Crystal; Symmetry; Method; ΔHf [eV/atom]
rhombohedral Pt3TiMg3Sr11Ba; R3; ML-r²SCAN; -0.30